ML-r²SCAN gives V3Ir on diamond(001) an interfacial energy of 3.92 J m-2.